{"compound": "Fm-3m Au (100)/I4₁/a CaZnF₄ (001) contact", "method": "ML-r2SCAN+rVV10 with HSE06 band edges", "remark": "this method failed a lab check", "Ec − EF at the interface [eV]": 2.3}